# Learned estimates of DFT results for known or invented materials (not calculations)

compound  theory  remark  static dielectric constant
a-Zn0.44Sn0.28Ti0.28O1.56  ML-DFT-r2SCAN  a learned potential made the glass  17.8
a-Ge23Se21Te44Ti12  ML-DFT-r2SCAN  a learned potential made the glass  20.9